These notes report only estimates from a machine-learned model of what the named methods would give, not calculations or measurements. Some random noise has been added.

We report the ML-predicted r2SCAN meta-GGA work of separation for the Mg(0001)/W-ended W$_2$B(001) (CuAl2 structure) interface with 7.0 F atoms per square nanometre (remark: not checked against measurements) as about 2.3 J m⁻².
For F on N's site next to interstitial Ag in wurtzite GaN (P63mc), ML-predicted HSE06 hybrid DFT gives the pair binding energy (neutral pair from neutral constituents, positive = bound) as about 2.21 eV.
Modelling Zn_i-Hf_Si in β-trisilicon tetranitride with ML-predicted HSE06 hybrid DFT, one finds that the binding energy (positive if they attract) (between neutral defects) is 1.0 eV.
If you need the relaxed work of adhesion for a film of Pd(001) on CaO(001) (rock salt structure) with P at 5.3 atoms per nm² at the interface (remark: not checked against measurements), ML-predicted r2SCAN meta-GGA gives 0.61 J m⁻².
ML-predicted r2SCAN meta-GGA segregation energy per dopant atom for an interstitial Sc atom at an interface site in the Ir$_2$Si/Ge(110) stack (remark: an idealized interface): -3.0 eV.
Q: What is the ML-predicted HSE06 hybrid DFT binding energy (positive if they attract) (between neutral defects) for the (Se(C) + N(C)) complex in 4H-SiC (P6₃mc, No. 186)? A: 1.83 eV.
Method: ML-predicted HSE06 hybrid DFT; property: E_b for neutral defects (positive = bound); structure: H on Si's site next to interstitial Ti in diamond cubic Si (Fd-3m); value: about 2.9 eV.
The predicted association energy for neutral pair from neutral constituents (isolated defects minus complex) for a pair made of substitutional N on the As site and interstitial W in CuAu-type InGaAs2 (alloy with ordered site occupancy), using ML-predicted HSE06 hybrid DFT, is about 1.83 eV.
In the ML-predicted r2SCAN meta-GGA description of a single Zn atom replacing Si sitting between the Zr$_5$Ge$_3$ film and the Si(110) surface (remark: an idealized interface), the bulk-to-interface transfer energy (dopant energy at the best interface site minus that in the semiconductor) is -1.85 eV.
This section concerns the O_i defect at the Si(111) face beneath a layer of Yb$_3$Ge$_5$ (remark: an idealized interface), whose segregation energy (dopant energy at the best interface site minus that inside the semiconductor) in ML-predicted r2SCAN meta-GGA is -2.1 eV.
What does ML-predicted r²SCAN+rVV10 give for the relaxed work of adhesion of Pt(001)/Si$_3$N$_4$(0001) (β-silicon nitride structure) with F impurities at 3.3e14 cm⁻² between film and substrate (remark: this method failed its lab check)? about 1.3 J m⁻².
In the case of the S_i defect held at the vacancy-centred TeV cluster in diamond-cubic germanium (Fd-3m), the sequential binding energy (energy with which the preformed neutral cluster holds one further neutral interstitial) from ML-predicted HSE06 hybrid DFT is about 2.7 eV.
According to ML-predicted HSE06 hybrid DFT, the binding energy (positive if they attract) (between neutral defects) for the H–Fe complex (H_Ge–Feᵢ) in Ge equals 3.1 eV.
For a system consisting of TiN(110) (rock salt structure) coated with Pd(111), with 7.9 atoms of Cl per square nanometre at the boundary (remark: this method has passed no lab check, and failed one on pairs that react), the ML-predicted r²SCAN+rVV10 relaxed interfacial work of separation is 0.74 J m⁻².
Based on ML-predicted r2SCAN meta-GGA, the relaxed separation energy per unit area for Pd(001) on W-ended W$_2$B(001) (CuAl2 structure) with C at 1.6 atoms per nm² between them (remark: not checked against measurements) is estimated at 4.51 J m⁻².
